# Approximate values from a learned model for materials that may not exist (not first-principles results)

Diffusion of interstitial Sr in strontium aluminate (SrAl₂O₄) (P4̄2m, No. 111) (ion charge: 2, path: the easiest) was studied in ML-r2SCAN on a learned potential's paths, where its migration barrier equals 1.27 eV.

Cu migration by the interstitial mechanism in CuMnO2 (R-3m) (charge: 1, path: the easiest) was studied in ML-r2SCAN on a learned potential's paths, where its migration barrier equals 0.17 eV.

Ba diffusion via vacancies in BaIn₂Ta₂O₉ (Cmc2₁, No. 36) (ion charge: 2, path: the easiest) was studied in ML-r2SCAN on a learned potential's paths, where its migration barrier equals 3.80 eV.

Ac diffusion via vacancies in AcTiO₃ (Pnma, No. 62) (ion charge: 3, path: the easiest) was studied in ML-HSE06 on a learned potential's paths, where its migration barrier equals 2.79 eV.